- Ge$_6$H$_5$N$_2$NaO$_6$ (R3m): ML-r2SCAN+rVV10 stiffness coefficient c$_{33}$ 36 GPa
- Al$_8$Si (I4/mmm): ML-r2SCAN stiffness coefficient c$_{33}$ 140 GPa
- WInBiO$_6$ (P-31c): ML-r2SCAN stiffness coefficient c$_{33}$ 152 GPa
- Pt$_7$NiN$_{16}$ (R-3): ML-r2SCAN stiffness coefficient c$_{33}$ 560 GPa
- SnSr$_5$Te$_6$ (C2/m): ML-r2SCAN+rVV10 stiffness coefficient c$_{33}$ 59 GPa
- Nb$_2$CuSe$_4$ (P3m1): ML-r2SCAN+rVV10 stiffness coefficient c$_{33}$ 91 GPa
- ScZrZnIn (Pmmm): ML-r2SCAN stiffness coefficient c$_{33}$ 134 GPa
- GaCeGe (P6$_3$/mmc): ML-r2SCAN stiffness coefficient c$_{33}$ 108 GPa
- BaBP (P2$_1$2$_1$2$_1$): ML-r2SCAN stiffness coefficient c$_{33}$ 69 GPa
- Fe3CoPd3Ru2Rh3 (P63/mmc): ML-r2SCAN stiffness coefficient c$_{33}$ 371 GPa
- Ga$_2$SrO$_4$ (Cmcm): ML-r2SCAN+U stiffness coefficient c$_{33}$ 280 GPa
- Ca$_3$Mg$_2$GePd$_2$Rh$_3$ (P4/mmm): ML-r2SCAN stiffness coefficient c$_{33}$ 121 GPa
- Al$_2$PtBa (Cmcm): ML-r2SCAN stiffness coefficient c$_{33}$ 106 GPa
- MoMnO$_4$ (Cmcm): ML-r2SCAN+U stiffness coefficient c$_{33}$ 98 GPa
- Sn$_3$V$_2$Mn (Cmmm): ML-r2SCAN stiffness coefficient c$_{33}$ 153 GPa
- RuBe2Si (P4/mmm): ML-r2SCAN stiffness coefficient c$_{33}$ 330 GPa
- AgAuBe2Se4 (C2/m): ML-r2SCAN stiffness coefficient c$_{33}$ 82 GPa
- Ru$_4$Hf$_3$Ge (P4/mmm): ML-r2SCAN stiffness coefficient c$_{33}$ 383 GPa
- ordered AgSe$_{1.5}$Te$_{0.5}$ (Pm): ML-r2SCAN stiffness coefficient c$_{33}$ 54 GPa
- TeB$_2$O$_6$ (C2/c): ML-r2SCAN+rVV10 stiffness coefficient c$_{33}$ 138 GPa
- In$_3$Au$_2$AgY$_2$La (Amm2): ML-r2SCAN stiffness coefficient c$_{33}$ 119 GPa
- La4CoNi3 (Pmm2): ML-r2SCAN stiffness coefficient c$_{33}$ 61 GPa
- Ni$_3$Er$_4$Si (Pmm2): ML-r2SCAN stiffness coefficient c$_{33}$ 115 GPa
- Ca2GaAlC (P4/mmm): ML-r2SCAN stiffness coefficient c$_{33}$ 182 GPa